Approximate values from a learned model for known or invented materials (not calculations).

ML-r²SCAN+rVV10 with HSE06 band edges run on tetragonal AlInP2 (112) [zincblende (110)]/tetragonal BaTiO3 (110) junction finished: valence band offset of AlInP2 with respect to BaTiO3 = 3.12 eV
ML-r²SCAN+rVV10 with HSE06 band edges run on orthorhombic CaB2O4 (001)/cubic InP (110) junction finished: valence band offset of CaB2O4 with respect to InP = -2.58 eV
ML-r²SCAN+rVV10 with HSE06 band edges run on cubic KMgF3 (100)/tetragonal Ba3In2O6 (001) junction finished: valence band offset of KMgF3 with respect to Ba3In2O6 = -3.73 eV
ML-r²SCAN+rVV10 with HSE06 band edges run on cubic ZnS (110)/hexagonal LiO (0001) junction finished: valence band offset of ZnS with respect to LiO = -1.85 eV
ML-r²SCAN+rVV10 with HSE06 band edges run on Pbam PbZrO3(100) on Fm-3m ZrO2(110) finished: valence band offset of PbZrO3 with respect to ZrO2 = 1.37 eV
ML-r²SCAN+rVV10 with HSE06 band edges run on cubic Ar (100)/hexagonal ZnO (11-20) junction finished: valence band offset of Ar with respect to ZnO = -4.37 eV
ML-r²SCAN+rVV10 with HSE06 band edges run on orthorhombic Sr3P4 (010)/monoclinic ScAl3N4 (010) [wurtzite (11-20)] junction finished: valence band offset of Sr3P4 with respect to ScAl3N4 = 1.99 eV
ML-r²SCAN+rVV10 with HSE06 band edges run on P-3m1 Ag2BaS2(0001) on R-3c TeO3(11-20) finished: valence band offset of Ag2BaS2 with respect to TeO3 = 2.75 eV